Estimated by a model fitted to DFT

| compound | theory | remark | ideal work of separation (W_sep) [J m-2] |
|---|---|---|---|
| tetragonal W5Si3 (110)/cubic CoAl (110) | estimated r²SCAN+rVV10 | - | 4.15 |
| hexagonal TaSi2 (10-10)/cubic LaH2 (110) | estimated r²SCAN+rVV10 | - | 2.03 |
| cubic Ge (111)/orthorhombic LaOS (110) | estimated r²SCAN+rVV10 | - | 0.95 |
| Pm-3m SmRh(100) on I4/mmm Sr2ZnN2(001) | estimated r²SCAN+rVV10 | this method failed a lab check: work of separation | 1.79 |
| hexagonal Re (0001)/tetragonal TaTe4 (100) | estimated r²SCAN+rVV10 | - | 1.32 |
| orthorhombic La3TaO7 (110)/trigonal La2O3 (0001) | estimated r²SCAN+rVV10 | - | 1.04 |
| orthorhombic Pd3B (001)/tetragonal RbAgO (110) | estimated r²SCAN+rVV10 | this method failed a lab check: work of separation | 0.88 |
| Cmcm ScSi(111) on P4/mmm CoPt(001) | estimated r²SCAN+rVV10 | - | 4.38 |
| Chevrel-phase Mo3Te4 (01-12)/hexagonal Tc (0001) | estimated r²SCAN+rVV10 | - | 1.55 |
| Fm-3m ThGe(100) on Fm-3m Au(111) | estimated r²SCAN+rVV10 | - | 2.27 |
| cubic CaO (100)/tetragonal GeO2 (110) | estimated r²SCAN+rVV10 | - | 0.7 |
| rhombohedral Ga2O3 (0001)/orthorhombic Ge2ON2 (100) | estimated r²SCAN+rVV10 | - | 1.08 |